crystal; symmetry; theory; electronic part of the relative permittivity (εel)
Cs3As; P63/mmc; ML-hybrid DFT (HSE06); 6.65